Estimates, from a fitted model

We note that S3C4Ga6O10 has an ML-estimated volume per atom of 15.46 Å³.
The ML-estimated electrical resistivity ρ of Co3Fe2P5 is on the order of 916 μΩ cm.
Hf2VFe4.6Ru0.4B2 (P4/mbm); ML-estimated lattice constant a; 9.21 Angstrom
CuZn3? ML-estimated room-temperature resistivity is 13.0 μΩ·cm.
Gd0.7La0.3VO4 [I41/amd, No. 141] (ML-estimated unit-cell parameter a: 7.77 Angstrom)
Students should remember that C12Se has an ML-estimated hardness H of 15.4 GPa.
The ML-estimated average volume per atom of ZnZrTb2 equals 25.3 Å³.
The ML-estimated Debye temperature θ_D of NiSi2S4 is close to 300 kelvin.
Just to confirm, the room-temperature ML-estimated Young's modulus of AgS4YZr is 58 GPa.
Figure 3. Structure of NbBa3As3O, whose ML-estimated band gap is 1.3 eV.
# room-temperature ML-estimated elastic constant C44 for NiIrV
value = '138 GPa'
Q: What is the ML-estimated static dielectric constant of NiNaCs2F5?
A: 6.1.